# Values estimated by a neural network for materials that may not exist

With ML-r2SCAN, we obtain for PdPt2Ga2 in No. 166 a mean linear thermal expansion at 300 K of 12.3 ppm/K. With ML-HSE06 with spin–orbit coupling, we obtain for the In0.1875Al0.75Ga0.0625As0.375P0.625/Zn0.125Cd0.875S0.625Se0.375 heterojunction on CdS0.5625Se0.4375(110) (remark: this method failed a lab check) a hole barrier from the first layer into the second of 0.79 eV. Calculations on the MgSe0.5625S0.4375/In0.0625Al0.5Ga0.4375As0.6875Sb0.3125 heterojunction on InP(001) with ML-HSE06 with spin–orbit coupling (remark: this method failed a lab check) yield a hole barrier from the first layer into the second of -2.13 eV. Calculations on glassy Ba36.4Si5.5Ge3.6O54.5 with ML-r2SCAN+rVV10 (remark: a learned potential made the glass) yield a Young's modulus of 42.1 GPa. Calculations on Sc and Be on each other's sites in Li11Sc2BeO10 in Pc (charge: 0) with ML-r2SCAN yield an energy to exchange two nearby atoms of 0.80 eV. Calculations on CdTe (001) covered by MgGa2 with ML-r2SCAN yield an interface energy of 0.13 J/m². Calculations on Ge_Re in ReGeO4 in No. 88 (under the most favorable growth conditions for the defect) with ML-r2SCAN with HSE06 band edges (remark: further charges may be stable) yield a formation energy with Fermi level in mid gap of 1.90 eV. With ML-r2SCAN, we obtain for Bi2OBr4 in No. 15 a static dielectric constant of 22.5. Calculations on ScSb on 6H-SiC(000-1) with ML-r2SCAN with HSE06 band edges (remark: this method failed a lab check) yield an electron barrier of 1.54 eV. Calculations on a (0001)-oriented surface of W2ReC3 in No. 194 with ML-r2SCAN yield a work function of 4.43 eV. Calculations on amorphous Sn0.8Si0.2O1.2/GaN with ML-r2SCAN with hybrid band edges (remark: a learned potential made the glass; this method failed a lab check) yield an electron barrier of 0.19 eV. Calculations on MoFeHgPd in No. 119 with ML-r2SCAN yield a bulk modulus of 158 GPa.